ML-r2SCAN gives one silver and one aluminum atom with their lattice sites swapped in Al₂Ag₂SeS₃ [C2/m, no. 12] (charge: 0) a close anti-site pair energy of 1.81 eV.
ML-r2SCAN predicts that one chlorine and one oxygen atom with their lattice sites swapped in GdSO₃Cl [P2₁/m, no. 11] (charge: 0) has a close anti-site pair energy of 2.97 eV.
ML-r2SCAN predicts that one nickel and one rhodium atom with their lattice sites swapped in Y₂SiNi₃Rh [C2/m, no. 12] (charge: 0) has a close anti-site pair energy of 0.08 eV.
ML-r2SCAN predicts that Co and Nb on each other's sites in NbCoAs [Pnma] (charge: 0) has a close anti-site pair energy of 2.36 eV.
ML-r2SCAN predicts that Al and Nb on each other's sites in AlNb3O9 [C2/c] (charge: 0) has a close anti-site pair energy of 1.52 eV.
ML-r2SCAN+rVV10 gives one silver and one aluminum atom with their lattice sites swapped in chalcopyrite silver aluminum ditelluride (charge: 0) a close anti-site pair energy of 1.43 eV.
ML-r2SCAN predicts that one tin and one manganese atom with their lattice sites swapped in SnMn₂ [P6₃/mmc, no. 194] (charge: 0) has a close anti-site pair energy of 1.08 eV.
ML-r2SCAN gives one magnesium and one boron atom with their lattice sites swapped in Mg₆B₅ [Amm2, no. 38] (charge: 0) a close anti-site pair energy of 2.54 eV.
ML-r2SCAN predicts that one arsenic and one phosphorus atom with their lattice sites swapped in Ca₂Rb₂AsP [P4mm, no. 99] (charge: 0) has a close anti-site pair energy of 0.22 eV.
ML-r2SCAN predicts that Ba and Sc on each other's sites in Ba2ScSbO6 [C2/m] (charge: 0) has a close anti-site pair energy of 5.10 eV.
ML-r2SCAN predicts that one iridium and one strontium atom with their lattice sites swapped in IrSr₂O₅ [Pna2₁, no. 33] (charge: 0) has a close anti-site pair energy of 4.22 eV.
ML-r2SCAN gives one indium and one boron atom with their lattice sites swapped in Sn₂In₂LaCaB₄ [Fm3̄m, no. 225] (charge: 0) a close anti-site pair energy of 2.94 eV.